Machine-learning estimates for real and hypothetical materials:

Y2O3(110) (bixbyite structure) with a Tl(0001) overlayer / ML-r²SCAN+rVV10 with HSE06 band edges / electron barrier height: 2.30 eV
AlPO4(10−12) (berlinite structure) with a Pt(001) overlayer / ML-r²SCAN+rVV10 with HSE06 band edges / electron barrier height: 3.66 eV
SrMoO4(001) (scheelite structure) with a Cu(001) overlayer / ML-r²SCAN+rVV10 with HSE06 band edges / electron barrier height: 0.80 eV
Sn(100) on ZnF2(100) (rutile structure) / ML-r²SCAN+rVV10 with HSE06 band edges / electron barrier height: 0.51 eV
Al2SiO5(001) (andalusite structure) with a Ba(110) overlayer / ML-r²SCAN+rVV10 with HSE06 band edges / electron barrier height: 1.94 eV
Zn(0001) on MgSiN2(010) (β-NaFeO2 structure) / ML-r²SCAN+rVV10 with HSE06 band edges / electron barrier height: 2.73 eV
KCl(001) (rock salt structure) with a Sn(100) overlayer / ML-r²SCAN+rVV10 with HSE06 band edges / electron barrier height: 3.16 eV
YAlO3(001) (orthorhombic perovskite structure) with an Al3Sc(111) overlayer / ML-r²SCAN+rVV10 with HSE06 band edges / electron barrier height: 2.96 eV
Mg-terminated KMgF3(001) (cubic perovskite structure) with a Zn(0001) overlayer / ML-r²SCAN+rVV10 with HSE06 band edges / electron barrier height: 4.55 eV
GeO2(100) (rutile structure) with a Cr(110) overlayer / ML-r²SCAN+rVV10 with HSE06 band edges / electron barrier height: 0.19 eV
BeO(11−20) (wurtzite structure) with a Cu(001) overlayer / ML-r²SCAN+rVV10 with HSE06 band edges / electron barrier height: 4.98 eV
W(110) on B2O3(01−11) (trigonal boria structure) / ML-r²SCAN+rVV10 with HSE06 band edges / electron barrier height: 3.37 eV
CeO2(110) (fluorite structure) with a Co(0001) overlayer / ML-r²SCAN+rVV10 with HSE06 band edges / electron barrier height: 0.79 eV
W(110) on GeO2(100) (rutile structure) / ML-r²SCAN+rVV10 with HSE06 band edges / electron barrier height: 0.27 eV
AlN(11−20) (wurtzite structure) with a Rh(001) overlayer / ML-r²SCAN+rVV10 with HSE06 band edges / electron barrier height: 3.32 eV
La(111) on LiNbO3(11−20) (lithium niobate structure) / ML-r²SCAN+rVV10 with HSE06 band edges / electron barrier height: 0.58 eV